Within ML-DD-r2SCANH with spin-orbit coupling, tetragonal rubidium thallium bromide RbTlBr$_4$ (I4$_1$/a) is found to have an estimated band gap of 4.03 eV.
tetragonal SrMgH$_2$Br$_2$ (P4mm) was studied in ML-HSE06 hybrid DFT, where its estimated band gap equals 4.84 eV.
monoclinic Ag$_7$Lu$_2$(P$_3$O$_{10}$)(P$_2$O$_7$)$_2$ (P2/c) was studied in ML-HSE06 hybrid DFT, where its estimated band gap equals 3.72 eV.
triclinic BiTe$_2$Br$_4$ (P$\bar{1}$) was studied in ML-HSE06 hybrid DFT, where its estimated band gap equals 1.57 eV.